README: all listed values are machine-learned estimates of what the stated method would give and should not be cited as calculations or measurements. Some random noise has been added.

System: interstitial Cr located at the Si(110)/Na (bcc) boundary (remark: an idealized interface); functional: ML-estimated r2SCAN; segregation energy (minimum dopant energy over interface sites minus its energy within the semiconductor): -1.38 eV.
Entry for a vacancy whose nearest neighbours include three Al and one C in Si (remark: all defects neutral): ML-estimated HSE06 total vacancy-dopant binding energy = about 3.7 eV.
The ML-estimated r2SCAN interface segregation energy (lowest-energy interface site minus semiconductor bulk site) for Al substituting for Ge at the boundary between Ge(001) and a film of a-Sc0.9Si0.1O1.55 (remark: an idealized interface; a learned potential made the glass) is about -2.07 eV.
The work of adhesion (energy per area to part the interface into relaxed surfaces, leaving the impurity where the energy is lower) that ML-estimated r2SCAN assigns to Sr-ended SrZrO3(101) (orthorhombic perovskite structure) covered first with Cr at a dose of 3.0e14 cm^-2 and then with Cu(111) (remark: not checked against measurements) is 0.7 J/m^2.
This section concerns an extra Ag atom between lattice sites attached to a vacancy whose nearest neighbours include three P in diamond cubic Si (Fd-3m) (remark: all defects neutral), whose interstitial trapping energy in ML-estimated HSE06 is about 4.1 eV.
Q: What is the ML-estimated r2SCAN relaxed work of separation (impurity left on the energetically preferred surface) for Ni(001) on TaN(001) (rock salt structure) with 8.3 atoms/nm² of B between them (remark: not checked against measurements)? A: 3.4 J/m^2.
The ML-estimated r2SCAN result for the interface segregation energy (referenced to the dopant inside the semiconductor, negative if the best interface site attracts it) of a substitutional Sb atom placed at the VP4-on-SiGe(001) interface (remark: an idealized interface) is about -0.9 eV.
In ML-estimated HSE06, the binding energy (positive if they attract) (between neutral defects) associated with the H_Si–Auᵢ pair in zinc-blende Si₀.₅Ge₀.₅ (ordered alloy) is about 2.9 eV.
System: Sn_Ge-Hf_i in zincblende SiGe (F-43m, cubic, compositionally ordered alloy); functional: ML-estimated HSE06; Eb for neutral defects (isolated defects minus complex): 0.5 eV.
For an interstitial Zr atom in the interfacial region of Ta (bcc)/Ge(001) (remark: an idealized interface), the ML-estimated r2SCAN segregation energy (minimum dopant energy over interface sites minus its energy within the semiconductor) is -2.5 eV.
For La on Zn's site next to interstitial Ta in ZnTe (F-43m), the ML-estimated HSE06 binding energy (positive if they attract) (between neutral defects) is about 0.78 eV.
For the relaxed work of adhesion of a film of Al(001) on TiSi2(111) (C54 structure) with H at a dose of 8.2e14 cm^-2 at the interface (remark: this method has passed no lab check, and failed one on pairs that react), ML-estimated r2SCAN+rVV10 yields about 1.4 J/m^2.
At the ML-estimated HSE06 level, the sequential binding energy (energy with which the preformed neutral cluster holds one further neutral interstitial) for the complex formed when the Co interstitial joins a vacant site bordered by four B in substitutional positions in diamond-cubic Ge (Fd-3m) is 2.26 eV.
This section concerns the Sc(0001)/VB(111) (CrB structure) interface with S at a dose of 3.4e14 cm^-2 (remark: not checked against measurements), whose relaxed work of adhesion in ML-estimated r2SCAN is 3.2 J/m^2.
